{"compound": "largely disordered Al3Ir/a-Al2O3, with 7 interfacial O atoms per nm²", "method": "ML-r2SCAN meta-GGA", "remark": "a learned potential made the glass; this method failed a lab check", "eWF [eV]": 3.51}
{"compound": "crystalline Zr3WC4 on amorphous HfO2 with 7 O/nm² between them", "method": "ML-r2SCAN meta-GGA", "remark": "a learned potential made the glass; this method failed a lab check", "eWF [eV]": 3.87}
{"compound": "crystalline MoSc on amorphous HfO2", "method": "ML-r2SCAN meta-GGA", "remark": "a learned potential made the glass; this method failed a lab check", "eWF [eV]": 3.46}
{"compound": "LaOs/a-HfO2", "method": "ML-r2SCAN meta-GGA", "remark": "a learned potential made the glass; this method failed a lab check", "eWF [eV]": 3.31}
{"compound": "crystalline MoNb on amorphous HfO2 with 7 O/nm² between them", "method": "ML-r2SCAN meta-GGA", "remark": "a learned potential made the glass; this method failed a lab check", "eWF [eV]": 4.30}
{"compound": "Ag3Co/a-HfO2, with 4.5 interfacial O atoms per nm²", "method": "ML-r2SCAN meta-GGA", "remark": "a learned potential made the glass; this method failed a lab check", "eWF [eV]": 5.39}
{"compound": "crystalline W3Lu/a-HfO2", "method": "ML-r2SCAN meta-GGA", "remark": "a learned potential made the glass; this method failed a lab check", "eWF [eV]": 3.67}
{"compound": "Al3Pb/a-Al2O3", "method": "ML-r2SCAN meta-GGA", "remark": "a learned potential made the glass; this method failed a lab check", "eWF [eV]": 3.66}
{"compound": "crystalline TaWC2/a-ZrO2, with 2 interfacial O atoms per nm²", "method": "ML-r2SCAN meta-GGA", "remark": "a learned potential made the glass; this method failed a lab check", "eWF [eV]": 4.62}
{"compound": "AlTi/a-HfO2", "method": "ML-r2SCAN meta-GGA", "remark": "a learned potential made the glass; this method failed a lab check", "eWF [eV]": 3.61}
{"compound": "crystalline Pt3Os on amorphous ZrO2", "method": "ML-r2SCAN meta-GGA", "remark": "a learned potential made the glass; this method failed a lab check", "eWF [eV]": 5.05}
{"compound": "crystalline Os3Nb/a-ZrO2", "method": "ML-r2SCAN meta-GGA", "remark": "a learned potential made the glass; this method failed a lab check", "eWF [eV]": 4.33}
{"compound": "Ta3Nb on amorphous HfSiO4", "method": "ML-r2SCAN meta-GGA", "remark": "a learned potential made the glass; this method failed a lab check", "eWF [eV]": 4.12}
{"compound": "Zr3Mn/a-HfSiO4", "method": "ML-r2SCAN meta-GGA", "remark": "a learned potential made the glass; this method failed a lab check", "eWF [eV]": 3.90}
{"compound": "Mo3Ba on amorphous HfO2", "method": "ML-r2SCAN meta-GGA", "remark": "a learned potential made the glass; this method failed a lab check", "eWF [eV]": 3.28}
{"compound": "crystalline Ni3Tc/a-HfSiO4", "method": "ML-r2SCAN meta-GGA", "remark": "a learned potential made the glass; this method failed a lab check", "eWF [eV]": 4.80}
{"compound": "Sr3Pt/a-SiO2", "method": "ML-r2SCAN meta-GGA", "remark": "a learned potential made the glass; this method failed a lab check", "eWF [eV]": 2.85}
{"compound": "crystalline V3Mo on amorphous HfSiO4", "method": "ML-r2SCAN meta-GGA", "remark": "a learned potential made the glass; this method failed a lab check", "eWF [eV]": 4.15}
{"compound": "Ni3Ru on amorphous Al2O3", "method": "ML-r2SCAN meta-GGA", "remark": "a learned potential made the glass; this method failed a lab check", "eWF [eV]": 4.44}
{"compound": "crystalline Ni3Tc/a-Al2O3, with 4.5 interfacial O atoms per nm²", "method": "ML-r2SCAN meta-GGA", "remark": "a learned potential made the glass; this method failed a lab check", "eWF [eV]": 5.47}
{"compound": "largely disordered IrPb/a-Al2O3, with 2 interfacial O atoms per nm²", "method": "ML-r2SCAN meta-GGA", "remark": "a learned potential made the glass; this method failed a lab check", "eWF [eV]": 4.53}
{"compound": "Hf3Sb/a-HfO2, with 7 interfacial O atoms per nm²", "method": "ML-r2SCAN meta-GGA", "remark": "a learned potential made the glass; this method failed a lab check", "eWF [eV]": 3.54}
{"compound": "crystalline MoZn/a-HfO2", "method": "ML-r2SCAN meta-GGA", "remark": "a learned potential made the glass; this method failed a lab check", "eWF [eV]": 4.01}
{"compound": "crystalline ScMo/a-HfO2, with 4.5 interfacial O atoms per nm²", "method": "ML-r2SCAN meta-GGA", "remark": "a learned potential made the glass; this method failed a lab check", "eWF [eV]": 3.44}